Machine-learning estimates, not calculations

Formula & Theory & Ideal work of separation [J m⁻²] \\
\hline
cubic Co(110)/cubic Cu(111) interface & estimated r2SCAN+rVV10 & 3.3 \\
monoclinic Nb$_{6}$C$_{5}$(11-1)/monoclinic HfTe$_{3}$(001) interface & estimated r2SCAN+rVV10 & 1.8 \\